Properties predicted by machine learning for materials that may not exist.

When KEuU2O8 (space group P-1) is calculated with ML-r2SCAN, the effective mass of a hole (m*$_h$) is 4.6 m₀.

When CuNiP2O7 (space group P21) is calculated with ML-r2SCAN+U, the effective mass of a hole (m*$_h$) is 11.2 m₀.